Surrogate-model predictions

Cmcm HfGe2(010) on R32 Ni3S2(10-11) was studied in estimated r2SCAN+rVV10, where its work of separation (WoS) equals 2.2 J/m².
Pnma PdSi(011) on P63/mmc PtSb(10-10) was studied in estimated r2SCAN+rVV10, where its work of separation (WoS) equals 1.9 J/m².